Within ML-DFT (r2SCAN), W$_{2}$Tc$_{5}$Ge$_{2}$ in I4mm is found to have a reflectance at the dip minimum of 55 %.

Sr$_{2}$Zn$_{3}$GaV$_{4}$ in P$\bar{4}$m2 was studied in ML-DFT (r2SCAN), where its intensity reflection coefficient at 633 nm equals 52 %.

Ba$_{14}$Mg$_{4}$Zn$_{7}$Hg$_{8}$O$_{33}$ in Cc was studied in ML-DFT (r2SCAN), where its phonon free energy at 600 K equals -121 meV per atom.

Within ML-r2SCAN+rVV10, Rb$_{2}$HgTe$_{2}$ in Ibam (T = 300 K) is found to have a κ$_{L}$ of 0.5 W/m·K.

Within ML-r2SCAN+rVV10, Ca4Te2SeS in P2/m is found to have a cohesive energy with SOC of 4.5 eV atom⁻¹.

Sr$_{2}$BeSb$_{2}$ in P4$_{2}$/mcm was studied in ML-DFT (r2SCAN), where its total infrared intensity equals 1735 km/mol.

Within ML-DFT (r2SCAN), Ta$_{2}$RhAuC in P4/mmm is found to have an unscreened Drude plasma energy of 4.5 eV.

Ca$_{5}$Rh$_{2}$Sn in I4/mcm was studied in ML-DFT (r2SCAN), where its ε$_{2}$^inter(1.25 eV) equals 19.

AlRb$_{2}$F$_{9}$ in C2 was studied in ML-r2SCAN+U, where its estimated volume deformation potential of the minimum direct band gap equals 0.3 eV.

Within ML-DFT (r2SCAN), Rb3Sc2(AsO4)3 in Cmc21 is found to have an estimated E$_{g}$ (direct) of 4.4 eV.

MgSnMoF$_{6}$ in P$\bar{3}$1c was studied in ML-r2SCAN+U, where its C13 equals 49 GPa.

Mg$_{2}$WAu$_{9}$ in P4/mmm was studied in ML-DFT (r2SCAN), where its density equals 16 g/cm^3.

Within ML-DFT (r2SCAN), EuSeMg$_{4}$ in F$\bar{4}$3m is found to have an ε$_{2}$^inter(5 eV) of 3.5.

Ca$_{3}$Sn$_{2}$O$_{7}$ in Cmc2$_{1}$ was studied in ML-PBEsol+U, where its maximum thin-film energy harvesting figure of merit equals 1.1 GPa.

KAuSe$_{5}$ in Ibam was studied in ML-DFT (r2SCAN), where its n-type DOS effective mass equals 1.4 m_0.

ZnThI$_{6}$ in C2 was studied in ML-hybrid DFT (HSE06), where its estimated electronic band gap E$_{g}$ with SOC included equals 3.1 eV.

Co$_{3}$InZrS$_{2}$ in R$\bar{3}$m was studied in ML-DFT (r2SCAN), where its energy separation to the next conduction band equals 0.1 eV.

Within ML-hybrid DFT (HSE06), ZnInGa$_{2}$AsTe$_{4}$ in C2 is found to have an estimated electronic band gap E$_{g}$ with SOC included of 1.3 eV.

Within ML-hybrid DFT (HSE06), Y$_{2}$O$_{2}$(O$_{2}$) in C2/m is found to have a sub-bandgap reflectance of 0.10.

Ti24Ni5Ir15 in P-4m2 was studied in ML-DFT (r2SCAN), where its average interband contribution to Im(ε) in the 800–2500 nm range equals 40.

In3LiPu2Cl9 in P-3m1 was studied in ML-r2SCAN+rVV10, where its volume magnetization μ$_{0M}$ equals 0.27 T.

Within ML-DFT (r2SCAN), NbCrAg2 in P4/mmm, tetragonal is found to have an ε$_{2}$^inter(0.5 eV) of 50.

InSbTe$_{3}$ in Pnma was studied in ML-r2SCAN+rVV10, where its largest phonon DOS gap equals 3 cm⁻¹.

Within ML-DFT (r2SCAN), Li2ZrF6 in P-31m (at 300 K) is found to have a 90% thermal conductivity accumulation frequency of 248 cm⁻¹.